Machine-learning estimates, not calculations

Crystal  Symmetry  System  Theory  Remark  Result
polar orthorhombic HfO2  No. 29  diffusion of Hf-site Cd via Hf vacancies, charge state -6  surrogate HSE  -  migration barrier 2.42 eV
4H-SiC  -  Cl dopant on a Si site next to a B dopant on a Si site (Cl(Si)–B(Si))  ML-HSE  shallow levels aren't counted  ε(0/-) − Ev 2.55 eV
α-quartz SiO2  P3221  Ca on Si's site next to a vacancy of Si  ML-predicted HSE  shallow levels aren't counted  Ec − ε(+/0) 6.57 eV